| Formula | Space group | Method | Remark | Result |
|---|---|---|---|---|
| hexagonal boron monoarsenide(11-21) surface | P63mc, #186 | ML-DFT-r2SCAN | - | ionization potential 5.1 eV |
| PrPaO4 | I41/amd | ML-DFT-HSE06 | 4f levels left out | estimated VBM–CBM gap 4.5 eV |